Imm2 Cu2SnTe3(101) on C2/m Al2O3(100)
functional: ML-r2SCAN+rVV10 with HSE06 band edges
remark: this method failed a lab check
barrier height Φ$_{Bn}$: 2.89 eV

hexagonal C(0001)/HgCdTe$_{2}$(100) [zincblende (110)] stack
functional: ML-r2SCAN+rVV10 with HSE06 band edges
remark: this method failed a lab check
barrier height Φ$_{Bn}$: -0.10 eV

Au(110)/orthorhombic BiVO$_{4}$(010) stack
functional: ML-r2SCAN+rVV10 with HSE06 band edges
remark: this method failed a lab check
barrier height Φ$_{Bn}$: 0.53 eV

P63/mmc Sr(10-11) on P63/mmc WSe2(0001)
functional: ML-r2SCAN+rVV10 with HSE06 band edges
remark: this method failed a lab check
barrier height Φ$_{Bn}$: 0.46 eV